Estimates for ideal, clean interfaces

Pm-3m Pd3Sn(110) on Pm-3n Mo3Si(110) / ML-r2SCAN+rVV10 / interfacial work of separation: 4.55 J/m²
NbAs (001) (I41md) covered by HoS (100) (Fm-3m) / ML-r2SCAN+rVV10 / interfacial work of separation: 2.35 J/m²
AgInO2 (01-12) (R-3m) covered by Y2Ge2O7 (001) (P43212) / ML-r2SCAN+rVV10 / interfacial work of separation: 1.13 J/m²
ScSi (010) (Cmcm) covered by ZrN (100) (Fm-3m) / ML-r2SCAN+rVV10 / interfacial work of separation: 1.5 J/m²
MoO2 (010) (P21/c) covered by PaAs (100) (Fm-3m) / ML-r2SCAN+rVV10 / interfacial work of separation: 2.23 J/m²
Ni2In3 (0001) (P-3m1) covered by LuS (100) (Fm-3m) / ML-r2SCAN+rVV10 / interfacial work of separation: 1.54 J/m²
La (001)/rock salt-structured ZrC (110) stack / ML-r2SCAN+rVV10 (remark: this method has passed no lab check, and failed one on pairs that react) / interfacial work of separation: 3.38 J/m²
P63/mmc MnAs(10-10) on P-3m1 Tm2O2S(01-11) / ML-r2SCAN+rVV10 (remark: this method failed a lab check: work of separation) / interfacial work of separation: 0.91 J/m²
TaIr3 (111) (Pm-3m) covered by Ti3Al (0001) (P63/mmc) / ML-r2SCAN+rVV10 / interfacial work of separation: 5.82 J/m²
Al (100) (Fm-3m) covered by CoAl (110) (Pm-3m) / ML-r2SCAN+rVV10 / interfacial work of separation: 3.41 J/m²
V2GaC (0001) (P63/mmc) covered by Pt2Si3 (0001) (P63/mmc) / ML-r2SCAN+rVV10 / interfacial work of separation: 4.24 J/m²
Ta2N (0001) (P-31m) covered by TiW (110) (Fd-3m) [bcc (110)] / ML-r2SCAN+rVV10 / interfacial work of separation: 5.31 J/m²
SrZnF4 (001) (I41/a) covered by CrB4 (101) (Pnnm) / ML-r2SCAN+rVV10 (remark: this method failed a lab check: work of separation) / interfacial work of separation: 0.9 J/m²
Ga4GeO8 (001) (C2/m) covered by SrZrO3 (010) (Pnma) / ML-r2SCAN+rVV10 / interfacial work of separation: 2.05 J/m²
AlAsO4 (01-12) (P3121) covered by K3AuO (110) (Pm-3m) / ML-r2SCAN+rVV10 / interfacial work of separation: 1.63 J/m²
CuAu (001) (P4/mmm) covered by NbGa3 (112) (I4/mmm) / ML-r2SCAN+rVV10 / interfacial work of separation: 3.07 J/m²